Machine-learning estimates, not calculations

| crystal | method | work of separation [J/m2] |
|---|---|---|
| Co2MnAl (100) (Fm-3m)/Ti (10-10) (P6_3/mmc) | estimated r2SCAN+rVV10 | 4.72 |
| ZrSi (001) (Cmcm)/Nb5Si3 (101) (I4/mcm) | estimated r2SCAN+rVV10 | 4.21 |
| Ti5Te4 (110) (I4/m)/YAg (111) (Pm-3m) | estimated r2SCAN+rVV10 | 1.32 |
| Zn (0001) (P6_3/mmc)/TaC (100) (Fm-3m) | estimated r2SCAN+rVV10 | 1.47 |